Source of all values: a machine-learned model estimating the named method's output, not calculations or measurements. Some random noise has been added.

Question: For a single Pt interstitial bound to a complex of one vacancy and two Be on adjoining lattice sites in Si (Fd-3m) (remark: all defects neutral), what is the interstitial trapping energy in estimated HSE06? Answer: about 4.0 eV.
Going by estimated HSE06, the total vacancy-dopant binding energy for a complex of one vacancy and one Sn and three P on adjoining lattice sites in germanium (remark: all defects neutral) should be 5.0 eV.
Turning to a pair of adjacent defects in SiGe, ordered as zinc blende (the real alloy is random) comprising Co occupying one Si site and substitutional F on the Si site (remark: all defects neutral), the estimated HSE06 pairwise binding energy amounts to about 1.7 eV.
Estimated HSE06 neutral binding energy (referenced to the two isolated neutral defects, positive if pairing is favoured) for the C interstitial and the vanadium interstitial in adjacent positions in the SiGe, ordered as zinc blende (the real alloy is random) lattice: 2.21 eV.
Estimated defect-pair binding energy (all species neutral, positive for attraction) for the nearest-neighbour pair of one N atom in place of a host Ge atom and an interstitial O atom in SiGe, ordered as zinc blende (the real alloy is random) (estimated HSE06): 1.9 eV.
The estimated HSE06 prediction for the pairwise binding energy of SiGe, ordered as zinc blende (the real alloy is random) with Mn on the Ge sublattice sitting right next to As occupying one Si site (remark: all defects neutral) is 1.9 eV.
The table lists the estimated HSE06 pair binding energy for Mg at a site normally held by Ge adjacent to one W atom in place of a host Si atom in SiGe, ordered as zinc blende (the real alloy is random) (remark: all defects neutral) as about 1.88 eV.
The binding energy (separated minus paired, all defects neutral) for a single Al atom replacing Si directly beside substitutional Ca on the Ge site in SiGe, ordered as zinc blende (the real alloy is random), according to estimated HSE06, is 0.9 eV.
In the estimated HSE06 description of the TeV complex in germanium after capturing an extra Mo atom between lattice sites, the sequential binding energy (energy with which the preformed neutral cluster holds one further neutral interstitial) is 2.4 eV.
System: the complex formed when the O interstitial joins a dopant-vacancy complex of composition B2V in silicon; functional: estimated HSE06; interstitial detachment energy (cost of moving the added interstitial far from the cluster, all species neutral): 2.98 eV.
For one Na atom in an interstitial position trapped by the CV complex in Ge (Fd-3m), the estimated HSE06 sequential binding energy (energy with which the preformed neutral cluster holds one further neutral interstitial) is about 2.2 eV.
Modelling one Zr atom in place of a host Ge atom immediately neighbouring the B-on-Ge substitution in SiGe with estimated HSE06, one finds that the pair binding strength (energy by which the neutral pair lies below its separate neutral constituents) is 0.4 eV.
The estimated HSE06 data give the interstitial detachment energy (cost of moving the added interstitial far from the cluster, all species neutral) for the complex formed when an extra Au atom between lattice sites joins a vacancy decorated with one Al on adjacent substitutional sites in silicon as 4.8 eV.
The estimated HSE06 functional places the pair binding energy for SiGe (F-43m) containing a single Mg atom replacing Ge and an extra Ta atom between lattice sites as nearest neighbours (remark: all defects neutral) at 2.3 eV.
Our estimated HSE06 estimate of the defect-pair binding energy for the Se_Si substitutional defect directly beside Be on the Si sublattice in Si (Fd-3m) (remark: all defects neutral) is 2.3 eV.
Estimated HSE06 puts the capture energy (drop in energy on adding one neutral interstitial to the neutral cluster) for the Ru_i defect bound to a single N3V defect in silicon at about 2.1 eV.
Here the trap binding energy (last interstitial only, all species neutral, positive if trapped) for one W atom in an interstitial position attached to a dopant-vacancy complex of composition Be2V in Si is given by estimated HSE06 as 2.50 eV.
